# Values estimated by a neural network (not calculations)

According to ML-r2SCAN+rVV10 with HSE06 band edges, the KF(100)/Cu₂O(110) interface has a valence band offset of the film with respect to the substrate of -4.6 eV.
According to ML-HSE06 + SOC, the junction between ZnSe and In₀.₃₇₅Ga₀.₆₂₅As on GaAs₀.₇₅P₀.₂₅(110) (remark: this method failed a lab check) has a conduction band offset of the second layer with respect to the first layer of -0.4 eV.
At the ML model of a dielectric-dependent hybrid + SOC level, the junction between Ba₀.₅Pb₀.₅HfO₃ and KTa₀.₇₅Nb₀.₂₅O₃ on SrTiO₃(001) (remark: this method failed a lab check) shows a valence band offset of the first layer with respect to the second layer of 0.9 eV.
According to ML-DFT-r2SCAN, an orthorhombic CdZn₂Si₃As₂P₄(110) slab (No. 43) has an ionization potential (IP) of 5.5 eV.
According to ML-DFT-r2SCAN, orthorhombic CsNaC₂ (No. 57) has a formation energy per atom of 0.1 eV/atom.
At the ML-r2SCAN+rVV10 with HSE06 band edges level, the KCl(100)/ZnF₂(101) interface shows a valence band offset of the film with respect to the substrate of 1.3 eV.
According to ML-r2SCAN on a learned potential's paths, migration of the oxygen vacancy in monoclinic Na₄GeNb₂TeO₁₂ (No. 5) (ion charge: 1, path: the easiest) has a migration barrier Em of 0.9 eV.
According to ML-r2SCAN+rVV10 with HSE06 band edges, V₂MoO₈(010) with a Sc₅Ge₃(0001) overlayer (remark: this method failed a lab check) has an n-type Schottky barrier height of -0.2 eV.
According to ML-r2SCAN+D3, amorphous Ga₄₁Te₃₈Se₂₁ (remark: a learned potential made the glass) has an estimated E_gap (excl. tail states) of 1.5 eV.
At the ML-DFT-r2SCAN level, orthorhombic Na₃Au₅S₄ (No. 37) shows an effective mass of electrons of 0.6 m₀.
According to ML-DFT-r2SCAN, Pt/Ni site exchange in orthorhombic NdRe₂NiGe₄Pt₄ (No. 51) (charge: 0) has a ΔE for site exchange of a nearby atom pair of 0.4 eV.
According to ML-r2SCAN with HSE06's shift, amorphous Ge₆Se₆₁Te₃₃ (remark: a learned potential made the glass; this method failed a lab check) has an estimated optical gap E_opt from Tauc extrapolation of 0.9 eV.